amorphous Ti54Si38N8 oxide
functional: ML-r2SCAN+rVV10
remark: a learned potential made the glass
elastic modulus (E): 79 GPa